Estimates for ideal, clean interfaces

We ran surrogate r2SCAN+rVV10 on cubic NiAl(110) grown on tetragonal LuVO$_4$(110) (remark: this method failed a lab check: work of separation) and found that its work of separation per unit area is 0.78 J/m^2.

When kagome CoSn(0001) grown on perovskite Ti$_3$AlC(111) is calculated with surrogate r2SCAN+rVV10, the work of separation per unit area is 4.55 J/m^2.

When R-3m PtCoO2(01-12) on Pm-3m NdHg(111) is calculated with surrogate r2SCAN+rVV10, the work of separation per unit area is 2.92 J/m^2.

We ran surrogate r2SCAN+rVV10 on orthorhombic TiSi(001) grown on rock-salt LiI(111) (remark: this method failed a lab check: work of separation) and found that its work of separation per unit area is 0.63 J/m^2.

When cubic TiNiSn(100) grown on orthorhombic Sr$_2$In$_2$O$_5$(100) is calculated with surrogate r2SCAN+rVV10, the work of separation per unit area is 3.66 J/m^2.

We ran surrogate r2SCAN+rVV10 on CsCl-type PrCd(110) grown on cubic ZnAl$_2$O$_4$(110) (remark: this method failed a lab check: work of separation) and found that its work of separation per unit area is 1.94 J/m^2.

We ran surrogate r2SCAN+rVV10 on chalcopyrite AgGaTe$_2$(103) grown on hexagonal CuScO$_2$(10$\bar{1}$0) and found that its work of separation per unit area is 0.64 J/m^2.

We ran surrogate r2SCAN+rVV10 on tetragonal Sr$_4$As$_2$O(001) grown on rhombohedral Bi$_2$Se$_3$(0001) and found that its work of separation per unit area is 0.57 J/m^2.

We ran surrogate r2SCAN+rVV10 on fcc Cu(110) grown on rhombohedral Pt$_3$Te$_4$(0001) and found that its work of separation per unit area is 1.54 J/m^2.

When wurtz-kesterite Ag$_2$ZnSiS$_4$(010) grown on trigonal Er$_2$O$_2$Se(0001) is calculated with surrogate r2SCAN+rVV10, the work of separation per unit area is 0.78 J/m^2.

We ran surrogate r2SCAN+rVV10 on antifluorite Ir$_2$P(111) grown on fcc Al(100) and found that its work of separation per unit area is 3.85 J/m^2.

When fcc Ag(110) grown on cubic TiCoSb(100) is calculated with surrogate r2SCAN+rVV10 (remark: this method failed a lab check: work of separation), the work of separation per unit area is 1.94 J/m^2.

We ran surrogate r2SCAN+rVV10 on orthorhombic Ba$_2$ZnAs$_2$(010) grown on cubic OsSi(100) and found that its work of separation per unit area is 2.27 J/m^2.

When tetragonal Ag$_2$BaGeS$_4$(001) grown on cubic Lu$_2$Ti$_2$O$_7$(100) is calculated with surrogate r2SCAN+rVV10, the work of separation per unit area is 1.18 J/m^2.

We ran surrogate r2SCAN+rVV10 on cubic GeTe(100) grown on trigonal CaMg$_2$Sb$_2$(0001) and found that its work of separation per unit area is 0.71 J/m^2.

We ran surrogate r2SCAN+rVV10 on Pm-3m Ti3AlN(111) on Fm-3m Tl2PtCl6(111) (remark: this method failed a lab check: work of separation) and found that its work of separation per unit area is 2.39 J/m^2.

We ran surrogate r2SCAN+rVV10 on Ni(100) on top of BaSnF6(01-12) (remark: this method failed a lab check: work of separation) and found that its work of separation per unit area is 0.67 J/m^2.

We ran surrogate r2SCAN+rVV10 on C2/m TaSb2(001) on R-3m LaSb5O12(10-14) (remark: this method failed a lab check: work of separation) and found that its work of separation per unit area is 3.09 J/m^2.

We ran surrogate r2SCAN+rVV10 on monoclinic VS$_4$(11$\bar{1}$) grown on trigonal TiS$_2$(0001) and found that its work of separation per unit area is 0.31 J/m^2.

When tetragonal CoSn$_2$(110) grown on cubic ScPt(110) is calculated with surrogate r2SCAN+rVV10, the work of separation per unit area is 2.26 J/m^2.

We ran surrogate r2SCAN+rVV10 on rhombohedral As(0001) grown on cubic CaO(100) (remark: this method failed a lab check: work of separation) and found that its work of separation per unit area is 0.46 J/m^2.

When Fm-3m Ni(110) on Fm-3m Co(111) is calculated with surrogate r2SCAN+rVV10, the work of separation per unit area is 3.92 J/m^2.

We ran surrogate r2SCAN+rVV10 on hexagonal NbAu$_2$(10$\bar{1}$1) grown on cubic Ca(110) and found that its work of separation per unit area is 2.53 J/m^2.

We ran surrogate r2SCAN+rVV10 on P4/mmm MnAl(001) on I4/m Nb21S8(110) and found that its work of separation per unit area is 3.69 J/m^2.